## KIn3Ga4O12 (C2/m, #12)
ML-r2SCAN meta-GGA results
estimated band gap: 1.85 eV

## CdC5AsH5Br3 (P-42m, #111)
ML-r²SCAN+rVV10 results
estimated band gap: 2.54 eV

## Mg14GaBi (P-6m2, #187)
ML-r2SCAN meta-GGA results
estimated band gap: 0.00 eV

## Zr2TaRh3 (P4/mmm)
ML-r2SCAN meta-GGA results
estimated band gap: 0.00 eV